Estimated by a model fitted to DFT

1. monoclinic InGaZnO4 [P2/m], nearest-neighbor Li_Ga–Sc_Zn pair, ordered alloy phase: ML-hybrid DFT (HSE06) pair binding energy (isolated defects minus complex) for Fermi level at the conduction band minimum 0.89 eV
2. alpha-quartz SiO2, nearest-neighbor Br_O–Ga_Si pair: ML-estimated hybrid DFT (HSE06) pair binding energy (isolated defects minus complex) for Fermi level at the conduction band minimum -0.16 eV
3. alpha-GaN, nearest-neighbor F_N–Ga_i pair: ML-predicted hybrid DFT (HSE06) pair binding energy (isolated defects minus complex) for F_N^{×} + Ga_i^{•} + 2 e⁻ -> (F_N–Ga_i)′ 2.03 eV
4. baddeleyite (ZrO2), nearest-neighbor B_Zr–Be_Zr pair: surrogate hybrid DFT (HSE06) pair binding energy (isolated defects minus complex) for B_Zr^{×} + Be_Zr^{×} -> (B_Zr–Be_Zr)^{×} 1.38 eV
5. wurtzite ZnO, nearest-neighbor Nb_Zn–N_i pair: estimated hybrid DFT (HSE06) pair binding energy (isolated defects minus complex) for Nb_Zn^{••} + N_i^{×} -> (Nb_Zn–N_i)^{••} 1.91 eV
6. zinc blende Si0.5Ge0.5 [F-43m], nearest-neighbor V_Ge–Na_i pair, ordered alloy phase: surrogate hybrid DFT (HSE06) pair binding energy (isolated defects minus complex) for V_Ge′ + Na_i^{•} -> (V_Ge–Na_i)^{×} 1.03 eV
7. θ-Al2O3 [C2/m], B on Al's site next to Lu on Al's site: ML-hybrid DFT (HSE06) pair binding energy (isolated defects minus complex) for B_Al^{×} + Lu_Al^{×} + 2 e⁻ -> (B_Al–Lu_Al)′′ 0.36 eV
8. monoclinic Ga2O3, nearest-neighbor Y_Ga–F_i pair: surrogate hybrid DFT (HSE06) pair binding energy (isolated defects minus complex) for Fermi level in the middle of the gap 0.76 eV
9. 4H-SiC, nearest-neighbor B_C–F_C pair: estimated hybrid DFT (HSE06) pair binding energy (isolated defects minus complex) for Fermi level at the conduction band minimum 0.6 eV
10. Si2N2O [Cmc21], Lu on Si's site next to a vacancy of N: ML-estimated hybrid DFT (HSE06) pair binding energy (isolated defects minus complex) for Lu_Si^{•} + V_N^{•} -> (Lu_Si–V_N)^{••} 3.36 eV
11. diamond cubic Si, nearest-neighbor Sb_Si–Cr_i pair: estimated hybrid DFT (HSE06) pair binding energy (isolated defects minus complex) for neutral defects 0.08 eV
12. monoclinic HfO2, nearest-neighbor C_Hf–Ta_Hf pair: surrogate hybrid DFT (HSE06) pair binding energy (isolated defects minus complex) for C_Hf^{••} + Ta_Hf^{•} -> (C_Hf–Ta_Hf)^{•••} 0.11 eV
13. w-AlN, nearest-neighbor Ni_Al–Sr_Al pair: ML-estimated hybrid DFT (HSE06) pair binding energy (isolated defects minus complex) for Ni_Al^{×} + Sr_Al^{•} -> (Ni_Al–Sr_Al)^{•} 0.73 eV
14. diamond-cubic Ge, nearest-neighbor Bi_Ge–Li_i pair: surrogate hybrid DFT (HSE06) pair binding energy (isolated defects minus complex) for Bi_Ge^{•} + Li_i^{•} + 2 e⁻ -> (Bi_Ge–Li_i)^{×} 0.06 eV
15. CuAu-I ordered InGaAs2 [P-4m2], La on Ga's site next to Lu on Ga's site, an ordered alloy: ML-predicted hybrid DFT (HSE06) pair binding energy (isolated defects minus complex) for neutral defects -0.07 eV
16. tetragonal SrTiO3 [I4/mcm], Ga on Ti's site next to Sc on Ti's site: surrogate hybrid DFT (HSE06) pair binding energy (isolated defects minus complex) for Ga_Ti′ + Sc_Ti′ -> (Ga_Ti–Sc_Ti)′′ -0.18 eV